Crystal	Symmetry	Theory	B0 [GPa]
rhombohedral Al₈ScC₅	R3̄m	ML-r²SCAN	141
tetragonal Mg₉Mn₁₁Nb₄Mo₄W₆	P4̄m2	ML-r2SCAN+rVV10	120
cubic MnCoPdIn	F4̄3m	ML-r²SCAN	141
tetragonal MnCo₂	I4/mmm	ML-r²SCAN	172